Crystal & Method & Remark & ΔEf [eV atom⁻¹] \\
\hline
non-crystalline In0.52Sn0.48Ox & ML-r2SCAN+rVV10 & a learned potential made the glass & -1.8 \\
non-crystalline As0.08Sb0.04Te0.88 & ML-r2SCAN+rVV10 & a learned potential made the glass & 0.1 \\
non-crystalline Hf0.68Ta0.24Ge0.08O2.12 & ML-r2SCAN+rVV10 & a learned potential made the glass & -3.4 \\
a-Co0.88Ni0.09Si0.03 & ML-DFT (r2SCAN) & a learned potential made the glass & 0.1 \\
amorphous Hf78Al22 oxynitride with 13% N & ML-r2SCAN+rVV10 & a learned potential made the glass & -3.3 \\
amorphous Ge30Te19Se51 & ML-r2SCAN+rVV10 & a learned potential made the glass & -0.1 \\
amorphous Fe55B22Co12Zr11 & ML-DFT (r2SCAN) & a learned potential made the glass & 0.0 \\
non-crystalline Pt0.54N0.46 (density 2.417 g/cm³) & ML-r2SCAN+rVV10 & a learned potential made the glass & 0.1 \\
non-crystalline Zr0.55Ta0.27Si0.18O2.135 & ML-r2SCAN+rVV10 & a learned potential made the glass & -3.3 \\
amorphous Pt59B20Fe10Hf11 & ML-DFT (r2SCAN) & a learned potential made the glass & -0.5 \\
non-crystalline Ta0.47Ga0.23La0.18Ge0.12O2.03 & ML-r2SCAN+rVV10 & a learned potential made the glass & -2.8 \\
amorphous N50Si37Ni13 oxide & ML-r2SCAN+rVV10 & a learned potential made the glass & -1.9 \\
a-Fe0.5Co0.36Ni0.14 & ML-DFT (r2SCAN) & a learned potential made the glass & 0.1 \\
amorphous Ga$_2$O$_3$/In$_2$O$_3$-doped SiO$_2$ (17.2 mol% Ga$_2$O$_3$ and 5.5 mol% In$_2$O$_3$) & ML-r2SCAN+rVV10 & a learned potential made the glass & -2.6 \\
non-crystalline Sn0.5In0.33Mg0.17O1.665 & ML-r2SCAN+rVV10 & a learned potential made the glass & -1.9 \\
non-crystalline hafnium barium oxynitride (Ba/(Hf+Ba) = 0.14, N/(N+O) = 0.49) & ML-r2SCAN+rVV10 & a learned potential made the glass & -2.7 \\
amorphous Si80Al20 & ML-DFT (r2SCAN) & a learned potential made the glass & 0.2 \\
amorphous As46Se41Te13 & ML-r2SCAN+rVV10 & a learned potential made the glass & 0.0 \\
a-Fe0.57Hf0.07B0.36 & ML-DFT (r2SCAN) & a learned potential made the glass & -0.1 \\
non-crystalline aluminum boron lanthanum oxynitride (B/(Al+B+La) = 0.39, La/(Al+B+La) = 0.08, N/(N+O) = 0.18) & ML-r2SCAN+rVV10 & a learned potential made the glass & -2.7 \\
non-crystalline W0.03Si0.8N0.17 (density 2.203 g/cm³) & ML-r2SCAN+rVV10 & a learned potential made the glass & 0.0 \\
non-crystalline Al0.7P0.15Mg0.15O1.575 & ML-r2SCAN+rVV10 & a learned potential made the glass & -3.1 \\
amorphous Si14Se86 & ML-r2SCAN+rVV10 & a learned potential made the glass & -0.1 \\
non-crystalline Ta0.45Te0.4Ba0.15O2.075 & ML-r2SCAN+rVV10 & a learned potential made the glass & -2.4 \\
amorphous Ta82Ti14Sb4 oxide & ML-r2SCAN+rVV10 & a learned potential made the glass & -3.0 \\
a-Co0.53Al0.17Sc0.05B0.25 & ML-DFT (r2SCAN) & a learned potential made the glass & -0.2 \\
amorphous Ta68Pb32 oxide & ML-r2SCAN+rVV10 & a learned potential made the glass & -2.7 \\
amorphous Co65B28Mo7 & ML-DFT (r2SCAN) & a learned potential made the glass & 0.0 \\
amorphous Mo35B46Ta8Si11 & ML-DFT (r2SCAN) & a learned potential made the glass & -0.1 \\
amorphous Ge11As5Te77Se7 & ML-r2SCAN+rVV10 & a learned potential made the glass & 0.1 \\
non-crystalline Y0.83Hf0.13P0.04O1.61 & ML-r2SCAN+rVV10 & a learned potential made the glass & -3.8 \\
non-crystalline silicon zinc oxynitride (Zn/(Si+Zn) = 0.17, N/(N+O) = 0.66) & ML-r2SCAN+rVV10 & a learned potential made the glass & -1.5 \\